Crystal	Space group	Case	Theory	Result
Sr2PtZn3K4	#115	-	ML-DFT-r2SCAN	reflectance R(λ_dip) 36.7 %
Ge2Co3CrS8	#166	at T = 300 K	ML-DFT-r2SCAN	κ-weighted median phonon relaxation time 32.9 ps